| Compound | Space group | Case | Functional | Remark | E(+1/0) - E_VBM [eV] |
|---|---|---|---|---|---|
| ordered Hg0.5Mg0.5Se | I-42d | substitutional Cu impurity at the Mg site | ML-DD-RSH-CAM | further charges may be stable | 0.63 |
| Al2B2F2O6Sn | I4_1/amd | substitutional N impurity at the O site | ML-DD-RSH-CAM | further charges may be stable | 1.24 |
| gadolinium oxide fluoride | P2_1/c | substitutional N impurity at the O site | ML-r²SCAN with HSE06 band edges | further charges may be stable | 1.79 |
| boron nitride | P6_3/mmc | substitutional Al impurity at the B site | ML-DD-RSH-CAM | further charges may be stable | 0.94 |